# Neural-network predictions for known or invented materials (not calculations)

ML-DFT-HSE06 gives HgB$_4$O$_7$ (P6$_5$22) a predicted band gap of 3.8 eV.
ML-DFT-r2SCAN gives PdRuIr$_3$ (P2$_1$/m) a formation energy of 0.1 eV/atom.
ML-DFT-r2SCAN predicts that diamond(100) contacted by Zr has an interface energy of 2.0 J/m².
ML-HSE06 with spin–orbit coupling gives the junction between InAs and Al$_{0.3125}$In$_{0.6875}$As, strained to InP (001) (remark: this method failed a lab check) an electron barrier from the first layer into the second of 0.4 eV.
ML-r²SCAN+rVV10 predicts that melt-quenched amorphous Nb$_{0.73}$Hf$_{0.21}$Ta$_{0.06}$O$_{2.395}$ (remark: a learned potential made the glass) has a Young's modulus of 78 GPa.
ML-DFT-r2SCAN predicts that Ta$_2$FeNi$_3$ (Pma2) has a plasma frequency of 2.8 eV.
ML-DFT-r2SCAN gives the HfNbN$_3$(111) surface (Ibca) a surface energy of 1.3 J/m2.
an ML model of a dielectric-dependent hybrid with spin–orbit coupling predicts that the junction between PbTi$_{0.25}$Hf$_{0.75}$O$_3$ and Na$_{0.5}$K$_{0.5}$NbO$_3$, strained to BiAlO$_3$ (001) (remark: this method failed a lab check) has a hole barrier from the first layer into the second of 1.2 eV.